# Values estimated by a neural network for possibly hypothetical materials (not calculations)

With ML-r2SCAN meta-GGA, we obtain for the RhBa$_6$N (10$\bar{1}$) surface in C2/m a vacuum work function of 2.30 eV. With ML-r2SCAN meta-GGA, we obtain for ZnZrMgGe in Pmmm a bulk modulus B$_0$ of 94 GPa. With ML-HSE06 + SOC, we obtain for the In$_{0.1875}$Al$_{0.125}$Ga$_{0.6875}$As–ZnS$_{1-x}$Te$_x$ (x = 0.5) heterointerface, strained to GaAs (001) (remark: this method failed a lab check) a conduction band step from In$_{0.1875}$Al$_{0.125}$Ga$_{0.6875}$As to ZnS$_{0.5}$Te$_{0.5}$ of 0.53 eV. With ML-r2SCAN on a learned potential's paths, we obtain for As migration by the interstitial mechanism in ZrCoAs in Pnma (path: the easiest) a diffusion energy barrier of 1.18 eV. With ML-r2SCAN+rVV10, we obtain for the (001) surface of Mg2InTaN4 in I-42m an ionization potential of 4.32 eV. Calculations on amorphous Ni92Zr8 oxynitride with 92% N with ML-r2SCAN+rVV10 (remark: a learned potential made the glass) yield an energy of formation of -0.05 eV/atom. With ML-r2SCAN meta-GGA, we obtain for the ZnO(0001)–Zr$_3$Ga$_2$ interface an interface energy of -4.21 J/m2. With ML-r2SCAN meta-GGA, we obtain for the interface between crystalline Ta$_3$Ga and amorphous HfO$_2$ (remark: a learned potential made the glass) a work of separation W$_{sep}$ without relaxation of 3.16 J/m2. With ML-r2SCAN+rVV10, we obtain for Zn12Ge2Te9S5 in P2/m (remark: without LO-TO splitting) a top zone-centre optical mode of 314 1/cm. Calculations on the Nb$_2$LaNaO$_7$ (114) surface in I$\bar{4}$m2 with ML-r2SCAN meta-GGA yield an ionization potential of 6.16 eV. With ML-r2SCAN meta-GGA, we obtain for amorphous silicon lutetium lanthanum oxide (Si$_{0.55}$Lu$_{0.24}$La$_{0.21}$O$_{1.775}$) (remark: a learned potential made the glass) an ε(0) of 10.2. With ML-r2SCAN and r2SCAN+rVV10, we obtain for Hg$_2$Sb$_3$Br in Fdd2 an electronic contribution to the dielectric constant of 13.1. Calculations on MgCaGe$_2$ in F$\bar{4}$3m with ML-r2SCAN meta-GGA yield an ω$_p$ of 3.79 eV. With ML-HSE06 hybrid DFT, we obtain for In$_7$Bi$_7$PIr$_{14}$Br$_3$O$_8$ in P$\bar{1}$ a predicted band gap of 0.07 eV. With ML-r2SCAN meta-GGA, we obtain for amorphous Si/Ge-doped TiO$_2$ (14 cation % Si and 6 cation % Ge) (remark: a learned potential made the glass) an ε(0) of 21.2. With ML-r2SCAN and HSE06, we obtain for Ir$_2$Ca$_3$O$_9$ in R$\bar{3}$c a static dielectric constant ε$_0$ of 16.9. With ML-r2SCAN meta-GGA, we obtain for Rh2FeAl in Fm-3m an ω$_p$ of 4.54 eV. Calculations on Sc3Ge5 in Fdd2 with ML-r2SCAN meta-GGA yield a bulk modulus B$_0$ of 86 GPa. Calculations on Ra$_5$As$_2$P$_6$ in C2/m (evaluated at temperature T = 300 K) with ML-r2SCAN+rVV10 yield a lattice thermal conductivity κ$_l$ in the absence of isotopic disorder of 1.32 W/mK. Calculations on the CoZnMgF$_6$ (2$\bar{1}$$\bar{1}$2) surface in P$\bar{3}$1c with ML-r2SCAN+U yield a surface energy σ of 0.74 J/m2. Calculations on AgTl$_9$Cs$_3$SbSe$_7$ in P2/c with ML-r2SCAN meta-GGA yield an electron effective mass m* of 0.42 mₑ. Calculations on GaAs0.125P0.875/AlP on GaAs(110) with ML-HSE06 + SOC (remark: this method failed a lab check) yield a conduction band step from GaAs$_{0.125}$P$_{0.875}$ to AlP of -0.34 eV. Calculations on amorphous Ge-Te-Ga-Se (28 at.% Te, 25 at.% Ga and 10 at.% Se, balance Ge) with an ML model of a learned potential yield a mass density of 5.01 g cm⁻³. Calculations on Sn$_2$CuLa in Cmcm with ML-r2SCAN meta-GGA yield an E$_{form}$ of -0.59 eV/atom. Calculations on Fe(110) deposited on Mo-terminated MoB$_2$(0001) (rhombohedral MoB$_2$ structure) with ML-r2SCAN+rVV10 (remark: this method failed a lab check) yield an ideal work of separation of 5.13 J/m2. Calculations on the IrSbSe (010) surface in Pca2$_1$ with ML-r2SCAN+rVV10 yield an ionization potential of 5.48 eV. With ML-r2SCAN meta-GGA, we obtain for AlBe$_2$Si$_2$N$_5$ in P6$_3$mc an E$_{form}$ of -1.28 eV/atom. Calculations on the β-(Al$_x$Ga$_{1-x}$)$_2$O$_3$ (x = 0.25)–β-Al$_x$In$_{1-x}$GaO$_3$ (x = 0.75) heterointerface, strained to β-Al$_{1.5}$In$_{0.25}$Ga$_{0.25}$O$_3$ (010) with an ML model of a dielectric-dependent hybrid + SOC (remark: this method failed a lab check) yield a conduction band step from β-Al$_{0.5}$Ga$_{1.5}$O$_3$ to β-Al$_{0.75}$In$_{0.25}$GaO$_3$ of -0.01 eV. Calculations on an oxygen vacancy defect in foordite (tin niobate) with ML-DD-RSH-CAM (remark: further charges may be stable) yield a trap level E$_t$ − E$_v$ (+/0) of 2.11 eV. Calculations on HfCrY$_2$O$_6$ in P2$_1$/c with ML-r2SCAN+U (remark: without LO-TO splitting) yield a top zone-centre optical mode of 681 1/cm. With ML-HSE06 hybrid DFT, we obtain for RaCs$_6$Br$_8$ in R$\bar{3}$ a predicted band gap of 5.44 eV. Calculations on amorphous aluminum hafnium yttrium oxide (Al$_{0.59}$Hf$_{0.32}$Y$_{0.09}$O$_{1.66}$) with ML-r2SCAN with HSE06's shift (remark: a learned potential made the glass; this method failed a lab check) yield a predicted optical gap E$_{opt}$ from Tauc extrapolation of 5.84 eV.